Surrogate-model predictions

## SrZn$_2$P$_2$(0001) on SrF$_2$(110)
estimated r2SCAN+rVV10 results
work of separation per unit area: 0.5 J/m²

## VNi$_3$(101) on Ta$_3$N$_5$(001)
estimated r2SCAN+rVV10 results
remark: this method failed a lab check: work of separation
work of separation per unit area: 3.6 J/m²